Formula & Space group & System & Theory & Remark & Result \\
\hline
BaYC & #63 & - & ML-r²SCAN+rVV10 & - & ε2^inter(1 eV) 8 \\
Ba3Ni2Zn4 & C2/m & - & ML-DFT (r2SCAN) & - & second-order elastic constant C11 47 GPa \\
Cs2TiGe3O9 & #176 & at 300 K & ML-DFT (r2SCAN) & - & Wigner coherence term as a percentage of total κL 25 \\
Sn2CdReO6 & #225 & - & ML-DFT (r2SCAN) & - & highest magnetic moment on any atom 0.9 μB \\
Ni2WGe2 & P4/mbm & - & ML-DFT (r2SCAN) & - & second-order elastic constant C11 297 GPa \\
La2Mg16Ti & #160 & - & ML-DFT (r2SCAN) & - & second-order elastic constant C13 17 GPa \\
amorphous W80Zr15Ti5 oxide & - & - & ML-r²SCAN+rVV10 & a learned potential made the glass & mean bond length 1.89 angstrom \\
Tm2Al3Pt2 & #12 & - & ML-DFT (r2SCAN) & - & dielectric loss factor ε″ at 633 nm wavelength 17 \\
CuAlP2Se6 & R3 & I on Se's site, in the growth that favours it most & ML-r²SCAN+rVV10 with HSE06 band edges & further charges may be stable & E_f(q = -1, EF = E_VBM) 3.4 eV \\
Y3Sb2As & #139 & - & ML-DFT (r2SCAN) & - & Young's modulus of elasticity 107 GPa \\
film of cubic TiN(100) on trigonal Pd3P2S8(0001) & - & - & ML-r²SCAN+rVV10 & - & shortest film–substrate distance 2.6 angstrom \\
Ca2BiAs & #160 & - & ML-r²SCAN+rVV10 & - & DOS at the Fermi level (SOC included) 0.09 per eV per atom \\